Approximate values from a learned model for materials that may not exist (not simulated directly):

[ML-r2SCAN+rVV10] monolayer MoSe2 on Cu(100): work per unit area to rigidly separate the interface = 0.99 J m⁻²
[ML-r2SCAN+rVV10] 1L-GaTe/RhTe₂ interface: work per unit area to rigidly separate the interface = 0.28 J m⁻²